Machine-learning estimates (not first-principles results)

compound & symmetry & system & functional & remark & result \\
\hline
amorphous aluminum tantalum silicon oxide (Al0.76Ta0.2Si0.04O1.72) & - & - & ML-r2SCAN meta-GGA & a learned potential made the glass & formation energy -3.07 eV/atom \\
monoclinic In2P2S6 & P21/c, monoclinic & (0 1 0) surface plane, from the bulk band edges & ML-HSE06 hybrid DFT & - & ionization energy 6.19 eV \\
GaPt on amorphous HfO2 & - & - & ML-r2SCAN meta-GGA & a learned potential made the glass & unrelaxed work of separation 1.25 J/m² \\
orthorhombic Mg2TlOF5 & Cmmm, orthorhombic & - & ML-r²SCAN+rVV10 & - & bulk modulus 107 GPa \\
orthorhombic CaV2O5 & Pmmn, orthorhombic & - & ML-r²SCAN+U and HSE06 & - & static dielectric constant 8.8 \\
face-centered tetragonal In & - & isolated Ti solute atom & ML-r2SCAN meta-GGA & - & heat of solution from its element 0.28 eV \\
Rh2O2(O2) & C2/m & (001) surface, from the bulk band edges & ML-HSE06 hybrid DFT & - & ionization energy 8.17 eV \\
triclinic PaVPO7 & P-1, triclinic & - & ML-r2SCAN meta-GGA & - & static dielectric constant 14.1 \\
Sc3Bi deposited on amorphous HfO2 & - & - & ML-r2SCAN meta-GGA & a learned potential made the glass & unrelaxed work of separation 3.13 J/m² \\
trigonal ScGeSe3 & P-31m, trigonal & (0001) surface plane & ML-r2SCAN meta-GGA & - & ionization energy 6.40 eV \\
orthorhombic LiNi4AgP2Se2 & Pmmn, orthorhombic & neutral selenium vacancy (VSe), Se-rich & ML-HSE06 hybrid DFT & - & formation energy 1.99 eV \\
Ca2Mo5O16 & P2/m & - & ML-r2SCAN meta-GGA & - & bulk modulus 100 GPa \\